Values estimated by a neural network (not simulated directly):

| Formula | Functional | Remark | Schottky barrier Φn [eV] |
|---|---|---|---|
| P4/mbm Mo3B2(110)/Cmcm BaZnOS(010) interface | ML-r2SCAN+rVV10 with HSE06 band edges | this method failed a lab check | 0.67 |
| Fm-3m Co2FeAl(100)/P-62m SrP(10-10) interface | ML-r2SCAN+rVV10 with HSE06 band edges | this method failed a lab check | 0.32 |
| Pnma TiSi(001)/P-4m2 InGaP2(100) [zincblende (110)] interface | ML-r2SCAN+rVV10 with HSE06 band edges | this method failed a lab check | 0.85 |
| Fm-3m DyH2(110)/P212121 As2O5(101) interface | ML-r2SCAN+rVV10 with HSE06 band edges | this method failed a lab check; 4f levels left out | 0.17 |